InSnS$_{3}$ (#162), neutral In-site vacancy (VIn), In-rich limit | ML-r2SCAN+rVV10 | E$_{f}$ 3.90 eV
AgZnGaS3 (Cm), neutral Ag vacancy, Ag-rich | ML-r2SCAN | E$_{f}$ 0.72 eV
ordered Rb$_{1.5}$Na$_{0.5}$CeTe$_{3}$ (#12), neutral Te-site vacancy (VTe), Te-rich limit | ML-r2SCAN | E$_{f}$ 2.16 eV
V8GaC4 (C2/m), neutral Ga vacancy, Ga-rich | ML-r2SCAN | E$_{f}$ 3.18 eV
ThSiTe$_{4}$ (#72), neutral Te-site vacancy (VTe), Te-rich limit | ML-r2SCAN+D4 | E$_{f}$ 1.30 eV
ZrTaN$_{3}$ (#161), neutral N-site vacancy (VN), N-rich limit | ML-r2SCAN | E$_{f}$ 3.35 eV
Al$_{4}$Zn$_{2}$Pt$_{3}$ (#2), neutral Pt-site vacancy (VPt), Pt-rich limit | ML-r2SCAN | E$_{f}$ 2.46 eV
La$_{3}$IrO$_{7}$ (#2), neutral O-site vacancy (VO), O-rich limit | ML-r2SCAN | E$_{f}$ 2.81 eV
Sm$_{2}$ErScP$_{4}$ (#10), neutral Sc-site vacancy (VSc), Sc-rich limit | ML-r2SCAN | E$_{f}$ 7.07 eV
La$_{2}$MoO$_{6}$ (#136), neutral O-site vacancy (VO), O-rich limit | ML-r2SCAN | E$_{f}$ 4.17 eV
Li3MoN3 (Cc), neutral N vacancy, N-rich | ML-r2SCAN | E$_{f}$ 2.90 eV
BaIr$_{2}$Zn$_{3}$ (#63), neutral Ba-site vacancy (VBa), Ba-rich limit | ML-r2SCAN+rVV10 | E$_{f}$ 3.07 eV
Nb3Mn2Ir2B12 (P1), neutral B vacancy, B-rich | ML-r2SCAN | E$_{f}$ 0.00 eV
Sr$_{3}$Al$_{2}$ (#70), neutral Al-site vacancy (VAl), Al-rich limit | ML-r2SCAN | E$_{f}$ 1.11 eV
Y$_{5}$Al$_{3}$C$_{4}$ (#127), neutral Al-site vacancy (VAl), Al-rich limit | ML-r2SCAN | E$_{f}$ 2.45 eV
Ti$_{3}$Co$_{3}$Ni$_{21}$Ru (#215), neutral Ru-site vacancy (VRu), Ru-rich limit | ML-r2SCAN | E$_{f}$ 1.22 eV